## ZnP2I (space group P21/c)
ML-r²SCAN results
bulk modulus: 21.8 GPa

## crystalline Zr3MoC4/amorphous hafnium oxide interface, interfacial oxygen 7 nm⁻²
ML-r²SCAN results
remark: a learned potential made the glass
unrelaxed work of separation: 2.65 J/m²

## Sc3CoC4–gallium phosphide (001) interface
ML-r²SCAN results
interface energy: -0.28 J/m²

## Ti3NiGa2 (space group P4/mmm)
ML-r²SCAN results
predicted band gap: 0.00 eV

## a-SiYAlOxNy (Si:Y:Al = 59:24:17, O:N = 85:15)
ML-r²SCAN results
remark: a learned potential made the glass
static dielectric constant: 8.6

## amorphous Al92Si8 oxynitride with 30% N
ML-r²SCAN results
remark: a learned potential made the glass
static dielectric constant: 8.9

## Mg3CdTe4 (space group P-4m2), Li substituting for Mg, in the growth environment that most promotes this defect
ML-r²SCAN+rVV10 with HSE06 band edges results
remark: further charges may be stable
formation energy with Fermi level in mid gap: 0.18 eV

## film of amorphous Hf0.6La0.4O1.8 on Ga2AsSb
ML-r²SCAN with hybrid band edges results
remark: a learned potential made the glass; this method failed a lab check
electron barrier: 2.58 eV

## amorphous Hf50Ba37Al13 oxide
ML-r²SCAN+rVV10 results
remark: a learned potential made the glass
density: 6.84 g/cm³

## Cu(001) on ZnAl2O4(001) (spinel structure)
ML-r²SCAN+rVV10 with HSE06 band edges results
electron barrier: 2.42 eV

## titanium nitride (100)/Sr3P4(010) stack
ML-r²SCAN+rVV10 with HSE06 band edges results
remark: this method failed a lab check
electron barrier: 0.36 eV

## monolayer GaSe on Ta(110)
ML-r²SCAN+rVV10 with HSE06 band edges results
remark: this method failed a lab check
electron barrier: 1.61 eV